Estimates for ideal, clean interfaces

P63/mmc Ti3Al(0001) on Fm-3m NiSi2(111); surrogate r2SCAN+rVV10; work of separation 3.48 J/m²
P4/mmm CuAu(001) on Pnma PdGe(011); surrogate r2SCAN+rVV10; work of separation 2.66 J/m²
Fm-3m LaH2(111) on F-43m AlAs(111)A; surrogate r2SCAN+rVV10 (remark: this method failed a lab check: work of separation); work of separation 1.73 J/m²
C2/m AlNbO4(001) grown on C2/m Ga2O3(100); surrogate r2SCAN+rVV10; work of separation 0.89 J/m²
I4/mmm TiH2(101) grown on Fd-3m YRh2(111); surrogate r2SCAN+rVV10; work of separation 2.41 J/m²
I41/a CaZnF4(101) grown on Pmc21 InGaN2(100) [wurtzite (11-20)]; surrogate r2SCAN+rVV10; work of separation 1.37 J/m²
F-43m AlP(110) grown on R-3m Sb2Te3(0001); surrogate r2SCAN+rVV10; work of separation 0.27 J/m²
Fm-3m Ag(100) on I41md TaAs(001); surrogate r2SCAN+rVV10; work of separation 2.75 J/m²
Pm-3n V3Si(100) grown on Pm-3m NdCd(100); surrogate r2SCAN+rVV10; work of separation 3.02 J/m²
P63/mcm Zr5Al3C(10-10) grown on Pnma PtSi(101); surrogate r2SCAN+rVV10; work of separation 3.48 J/m²
Cmce BaSiN2(010) on R-3m NaTmS2(10-14); surrogate r2SCAN+rVV10; work of separation 0.52 J/m²
R-3m Ti8C5(01-12) grown on F-43m CdSe(100); surrogate r2SCAN+rVV10 (remark: this method failed a lab check: work of separation); work of separation 2.31 J/m²
I4/mcm CuAl2(110) grown on P4/mmm PdHg(110); surrogate r2SCAN+rVV10; work of separation 2.49 J/m²
Pm-3m Sr3SnO(110) grown on Fm-3m Au(111); surrogate r2SCAN+rVV10; work of separation 1.4 J/m²
Pt3Sn(111) on top of VN(001); surrogate r2SCAN+rVV10 (remark: this method has passed no lab check, and failed one on pairs that react); work of separation 1.73 J/m²
R-3 Ba2BiSbO6(10-14) on Fm-3m PbF2(110); surrogate r2SCAN+rVV10; work of separation 0.66 J/m²